Values estimated by a neural network for materials that may not exist (not first-principles results):

- CsNdS2 (space group R-3m): ML-r²SCAN+rVV10 (remark: without LO-TO splitting) highest phonon wavenumber at q = 0 (without LO–TO splitting) 263 1/cm
- SrCeO3 (space group Pnnm): ML-DFT-r2SCAN (remark: without LO-TO splitting) highest phonon wavenumber at q = 0 (without LO–TO splitting) 636 1/cm
- γ-copper pyrovanadate: ML-DFT-r2SCAN (remark: without LO-TO splitting) highest phonon wavenumber at q = 0 (without LO–TO splitting) 958 1/cm
- TlCrF4 (space group Pnma): ML-r²SCAN+U (remark: without LO-TO splitting) highest phonon wavenumber at q = 0 (without LO–TO splitting) 618 1/cm
- Hf2PuC3 (space group P-3m1): ML-DFT-r2SCAN (remark: without LO-TO splitting) highest phonon wavenumber at q = 0 (without LO–TO splitting) 628 1/cm
- C6H6N2O4 (space group Pc): ML-r²SCAN+rVV10 (remark: without LO-TO splitting) highest phonon wavenumber at q = 0 (without LO–TO splitting) 3347 1/cm
- Rb9I2ClO3 (space group I-4): ML-r²SCAN+rVV10 (remark: without LO-TO splitting) highest phonon wavenumber at q = 0 (without LO–TO splitting) 309 1/cm
- Mg4MnO5 (space group P2/c): ML-r²SCAN+U (remark: without LO-TO splitting) highest phonon wavenumber at q = 0 (without LO–TO splitting) 603 1/cm
- V4Ag12Se4S3O9 (space group P1): ML-r²SCAN+rVV10 (remark: without LO-TO splitting) highest phonon wavenumber at q = 0 (without LO–TO splitting) 792 1/cm
- Cs2NaFeF6 (space group R-3m): ML-r²SCAN+U (remark: without LO-TO splitting) highest phonon wavenumber at q = 0 (without LO–TO splitting) 519 1/cm
- rubidium tin bromide (space group Pna2_1): ML-r²SCAN+rVV10 (remark: without LO-TO splitting) highest phonon wavenumber at q = 0 (without LO–TO splitting) 176 1/cm
- Ho8Cr7TaO32 (space group I-42m): ML-r²SCAN+U (remark: without LO-TO splitting) highest phonon wavenumber at q = 0 (without LO–TO splitting) 917 1/cm
- OsB2O5 (space group Amm2): ML-r²SCANh (remark: without LO-TO splitting) highest phonon wavenumber at q = 0 (without LO–TO splitting) 1228 1/cm
- cesium hydrogen selenate (space group P-1): ML-DFT-r2SCAN (remark: without LO-TO splitting) highest phonon wavenumber at q = 0 (without LO–TO splitting) 2958 1/cm
- Ba3SiS5 (space group I4/mcm): ML-r²SCAN+rVV10 (remark: without LO-TO splitting) highest phonon wavenumber at q = 0 (without LO–TO splitting) 560 1/cm
- Hf3Cr3Sn2As6P2 (space group P-3m1): ML-DFT-r2SCAN (remark: without LO-TO splitting) highest phonon wavenumber at q = 0 (without LO–TO splitting) 336 1/cm